- BaZn3Sn2 [Cmmm, No. 65]: ML-r2SCAN unscreened plasma energy of free electrons 4.0 eV
- TeIr3Pd7Se22 [C2/m, No. 12]: ML-r2SCAN+rVV10 elastic constant (C12) 43 GPa
- MnRh4AgGa2 [P4/mmm]: ML-r2SCAN largest spin moment within a sphere 3.8 μB
- rhombohedral MoS2(0001) deposited on Mg2AsN3(100) (Cmc2_1): ML-r2SCAN+rVV10 shortest distance across 2.9 Å